Properties predicted by machine learning for materials that may not exist

| crystal | space group | system | theory | result |
|---|---|---|---|---|
| Ca2As2O7 | P41212 | at 300 K | ML-r²SCAN | isotopically pure lattice thermal conductivity 2.1 W/(m K) |
| Co<sub>2</sub>NaO<sub>4</sub> | I4<sub>1</sub>/amd | evaluated at temperature T = 300 K | ML-r²SCAN | isotopically pure lattice thermal conductivity 22 W/(m K) |
| Ba$_2$SmCd$_3$InTe$_{11}$ | P2$_1$/m | - | ML-r²SCAN+rVV10 | mean lattice thermal conductivity with one isotope of each element at 300 K by the Boltzmann equation in r2SCAN 0.5 W/(m K) |
| Mg6Ni4Mn5O20 | C2 | at 300 K | ML-r²SCAN+U | isotopically pure lattice thermal conductivity 18 W/(m K) |